Machine-learning estimates, not calculations

| Crystal | Method | Remark | Work of interfacial separation [J m-2] |
|---|---|---|---|
| Fd-3m ScNi2(100) on Fmmm Cs2P3(001) | ML-estimated r2SCAN+rVV10 | this method failed a lab check: work of separation | 0.6 |